ML-r2SCAN+rVV10 with HSE06 band edges predicts that F-43m ZnTe(110) on Pbam PbZrO3(001) has a valence offset (film less substrate) of 1.71 eV.
ML-r2SCAN+rVV10 with HSE06 band edges gives R-3m LaCuO2(01-12) on R-3m Cs2O(0001) a valence offset (film less substrate) of -2.48 eV.
ML-r2SCAN+rVV10 with HSE06 band edges gives NiFe$_{2}$O$_{4}$ (100) (Imma) [spinel (110)]/CuI (110) (F-43m) a valence offset (film less substrate) of -1.13 eV.
ML-r2SCAN+rVV10 with HSE06 band edges predicts that MoSe$_{2}$ (0001) (P6$_{3}$/mmc)/ZnAs (100) (Pbca) has a valence offset (film less substrate) of -0.16 eV.
ML-r2SCAN+rVV10 with HSE06 band edges gives Fm-3m SrTe(100) on Pc Ag2ZnSiO4(010) a valence offset (film less substrate) of 1.53 eV.
ML-r2SCAN+rVV10 with HSE06 band edges predicts that Fm-3m PbS(110) on Pm-3m KMnF3(110) has a valence offset (film less substrate) of 1.66 eV.
ML-r2SCAN+rVV10 with HSE06 band edges predicts that Mg$_{2}$Si (110) (Fm-3m)/GaP (110) (F-43m) has a valence offset (film less substrate) of 0.68 eV.
ML-r2SCAN+rVV10 with HSE06 band edges predicts that Dy$_{2}$O$_{2}$Te (101) (I4/mmm)/MgAl$_{2}$O$_{4}$ (111) (Fd-3m), lattice match 2 (remark: 4f levels left out) has a valence offset (film less substrate) of 2.92 eV.
ML-r2SCAN+rVV10 with HSE06 band edges gives AlWO$_{4}$ (20-1) (C2/m)/Nd$_{2}$O$_{2}$S (0001) (P-3m1) (remark: 4f levels left out) a valence offset (film less substrate) of -0.72 eV.
ML-r2SCAN+rVV10 with HSE06 band edges predicts that Ga$_{2}$AsP (100) (P-4m2) [zincblende (110)]/YTaO$_{4}$ (11-1) (P2/c) has a valence offset (film less substrate) of 3.59 eV.
ML-r2SCAN+rVV10 with HSE06 band edges predicts that NaRhO$_{2}$ (0001) (R-3m)/Si (100) (Fd-3m) has a valence offset (film less substrate) of -0.96 eV.
ML-r2SCAN+rVV10 with HSE06 band edges gives Fm-3m NaF(100) on I-42d CuGaSe2(110) a valence offset (film less substrate) of -4.47 eV.
ML-r2SCAN+rVV10 with HSE06 band edges gives R-3m RbLuSe2(10-11) on F-43m InP(110) a valence offset (film less substrate) of -0.20 eV.
ML-r2SCAN+rVV10 with HSE06 band edges predicts that P2/c InTaO4(010) on Pnma Ba3GeO(010) has a valence offset (film less substrate) of -4.22 eV.
ML-r2SCAN+rVV10 with HSE06 band edges predicts that Y$_{2}$O$_{3}$ (110) (Ia-3)/Mg$_{4}$Nb$_{2}$O$_{9}$ (0001) (P-3c1) has a valence offset (film less substrate) of 0.62 eV.
ML-r2SCAN+rVV10 with HSE06 band edges predicts that Th$_{3}$P$_{4}$ (110) (I-43d)/AlP (110) (F-43m) has a valence offset (film less substrate) of 0.83 eV.